Estimates, from a fitted model

# ML-estimated thermal conductivity [W/(m K)]; ML-estimated Debye characteristic temperature [K]
MgSiN$_2$Yb$_{0.02}$S$_{0.0045}$O$_{0.0255}$: 19, 867
Ge0.95As0.05: 9, 339
Te$_5$Ti: 5.9, 146
O$_6$RbSi$_2$Y: 2.4, 447
Al$_3$Te$_4$: 1.8, 197
Dy$_{0.94}$La$_{0.06}$Au$_3$Ge$_7$ (space group #167): 9, 228
As$_2$Ba$_2$Ca (space group #14): 1.1, 198
As$_2$GaI$_9$: 0.50, 111
Ag$_4$GaTb$_3$Te$_8$: 0.56, 181
Al$_2$Ca$_5$Si$_6$: 7.9, 440
HoKO$_8$S$_2$ (space group #15): 2.3, 361
As$_4$Ca$_3$Ni: 6.7, 288
Cd$_2$Sn (space group #225): 38, 173
Ce$_3$CuHg$_2$InS$_9$: 0.75, 228
BaFH$_2$NO$_3$Se: 1.1, 268